# Machine-learning estimates for possibly hypothetical materials (not first-principles results)

compound & symmetry & functional & spectral width of the hyperbolic regime [eV] \\
\hline
monoclinic EuScIn$_{2}$CuPd$_{4}$ & No. 11 & ML-r²SCAN & 0.00 \\
Zr6Ge5Al & Immm & ML-r²SCAN & 0.00 \\
monoclinic CaY$_{5}$As$_{6}$ & No. 12 & ML-r2SCAN+rVV10 & 0.00 \\
ScRhCuZn & I-4m2 & ML-r²SCAN & 0.00 \\
orthorhombic Hf$_{2}$IrIn & No. 63 & ML-r²SCAN & 0.00 \\
monoclinic La$_{6}$Ga$_{6}$SiPC$_{4}$S$_{6}$ & No. 12 & ML-r²SCAN & 0.26 \\
rhombohedral Dy$_{3}$YSc$_{3}$Te$_{8}$ & No. 166 & ML-r2SCAN+rVV10 & 0.00 \\
Zr4V5Cu3C6 & Cm & ML-r²SCAN & 0.00 \\
SrCuPdP2 & I-4m2 & ML-r²SCAN & 0.00 \\
hexagonal Mo$_{5}$N$_{6}$ & No. 193 & ML-r²SCAN & 0.00 \\
tetragonal ZnCo$_{5}$Ag$_{4}$ & No. 123 & ML-r²SCAN & 0.00 \\
trigonal Mg$_{2}$Pt$_{7}$Si$_{12}$ & No. 147 & ML-r²SCAN & 0.00 \\
trigonal CaLaPt$_{2}$P$_{2}$ & No. 164 & ML-r²SCAN & 0.33 \\
rhombohedral Ca$_{3}$Pd$_{2}$Pt$_{7}$ & No. 166 & ML-r²SCAN & 0.00 \\
orthorhombic Sc$_{6}$FeC$_{6}$ & No. 35 & ML-r²SCAN & 0.00 \\
orthorhombic Sr$_{2}$Cu$_{3}$P & No. 25 & ML-r²SCAN & 0.00 \\
hexagonal Ca$_{3}$AuNi$_{3}$Sn$_{2}$ & No. 189 & ML-r²SCAN & 0.00 \\
orthorhombic Ge$_{3}$N & No. 67 & ML-r²SCAN & 0.74 \\
orthorhombic CrCo$_{4}$ & No. 58 & ML-r²SCAN & 0.00 \\
orthorhombic Zr$_{3}$N & No. 67 & ML-r²SCAN & 0.00 \\
tetragonal W$_{2}$Te & No. 129 & ML-r2SCAN+rVV10 & 0.00 \\
orthorhombic Ti$_{3}$VCu$_{4}$ & No. 71 & ML-r²SCAN & 0.00 \\
tetragonal Tm$_{2}$Cu$_{2}$Pb & No. 127 & ML-r²SCAN & 0.00 \\
orthorhombic Sr$_{2}$RuSb$_{3}$ & No. 69 & ML-r²SCAN & 0.00 \\